Surrogate-model predictions

{"compound": "film of CuZn (110) on rock salt-structured NaF (001)", "method": "ML-r²SCAN+rVV10", "remark": "this method failed a lab check: a work of adhesion's change between two substrates", "interface separation energy [J/m²]": 0.36}
{"compound": "Pnma Ni3B(011) on Immm Sr2PdO3(001)", "method": "ML-r²SCAN+rVV10", "remark": "this method failed a lab check: work of separation", "work of separation per unit area [J/m²]": 1.8}
{"compound": "trigonal AgScSe₂ (0001)/monoclinic PbTi₃O₇ (001)", "method": "ML-r²SCAN+rVV10", "work of separation per unit area [J/m²]": 0.89}
{"compound": "tetragonal Ta₅Si₃ (211)/tetragonal Nb₅Se₄ (110)", "method": "ML-r²SCAN+rVV10", "work of separation per unit area [J/m²]": 2.14}
{"compound": "rhombohedral Y₂C (0001)/cubic NdCd (110)", "method": "ML-r²SCAN+rVV10", "work of separation per unit area [J/m²]": 1.93}
{"compound": "tetragonal CoGa₃ (001)/trigonal MgCl₂ (0001)", "method": "ML-r²SCAN+rVV10", "remark": "this method failed a lab check: work of separation", "work of separation per unit area [J/m²]": 0.25}
{"compound": "tetragonal Pd₄Se (001)/tetragonal Rb₂HgO₂ (001)", "method": "ML-r²SCAN+rVV10", "remark": "this method failed a lab check: work of separation", "work of separation per unit area [J/m²]": 0.44}
{"compound": "orthorhombic HfGe₂ (021)/tetragonal FePt (001)", "method": "ML-r²SCAN+rVV10", "work of separation per unit area [J/m²]": 3.63}
{"compound": "orthorhombic VB (010)/tetragonal HgCdTe₂ (001) [zincblende (100)]", "method": "ML-r²SCAN+rVV10", "remark": "this method failed a lab check: work of separation", "work of separation per unit area [J/m²]": 2.26}
{"compound": "hexagonal GdInO₃ (112̄0)/monoclinic Sr₂B₂O₅ (100)", "method": "ML-r²SCAN+rVV10", "work of separation per unit area [J/m²]": 0.85}
{"compound": "monoclinic Lu₂WO₆ (001)/cubic Cu₃VS₄ (110)", "method": "ML-r²SCAN+rVV10", "work of separation per unit area [J/m²]": 1.2}
{"compound": "cubic NdTe (100)/rhombohedral Bi₂Te₃ (0001)", "method": "ML-r²SCAN+rVV10", "remark": "this method failed a lab check: work of separation", "work of separation per unit area [J/m²]": 0.58}
{"compound": "Pnma NiSi(001) on Pm-3m TmMg(110)", "method": "ML-r²SCAN+rVV10", "work of separation per unit area [J/m²]": 3.26}
{"compound": "hexagonal NiSb (101̄0)/cubic ThTe (100)", "method": "ML-r²SCAN+rVV10", "work of separation per unit area [J/m²]": 3.05}
{"compound": "monoclinic ZrTe₃ (001)/tetragonal Zr₃Te (100)", "method": "ML-r²SCAN+rVV10", "work of separation per unit area [J/m²]": 2.12}
{"compound": "cubic YNi₂ (110)/hexagonal AlN (101̄0)", "method": "ML-r²SCAN+rVV10", "remark": "this method failed a lab check: work of separation", "work of separation per unit area [J/m²]": 2.64}
{"compound": "cubic Cu (100)/hexagonal Mg (101̄1)", "method": "ML-r²SCAN+rVV10", "work of separation per unit area [J/m²]": 2.42}
{"compound": "tetragonal Ta₂B (001)/cubic HoHg (100)", "method": "ML-r²SCAN+rVV10", "work of separation per unit area [J/m²]": 3.47}
{"compound": "cubic LaMg₃ (100)/hexagonal VB₂ (101̄2)", "method": "ML-r²SCAN+rVV10", "work of separation per unit area [J/m²]": 2.78}
{"compound": "cubic SrZrO₃ (100)/hexagonal InGaO₃ (112̄0)", "method": "ML-r²SCAN+rVV10", "work of separation per unit area [J/m²]": 2.25}
{"compound": "I4/mmm TiGa3(112) on Fm-3m Pb(100)", "method": "ML-r²SCAN+rVV10", "work of separation per unit area [J/m²]": 1.26}
{"compound": "cubic TaN (100)/cubic TmMg (110)", "method": "ML-r²SCAN+rVV10", "work of separation per unit area [J/m²]": 2.8}
{"compound": "orthorhombic ZrSi₂ (010)/rhombohedral RbSmO₂ (0001)", "method": "ML-r²SCAN+rVV10", "remark": "this method failed a lab check: work of separation", "work of separation per unit area [J/m²]": 0.44}
{"compound": "Fm-3m SrS(100) on Fm-3m GeTe(100)", "method": "ML-r²SCAN+rVV10", "work of separation per unit area [J/m²]": 0.62}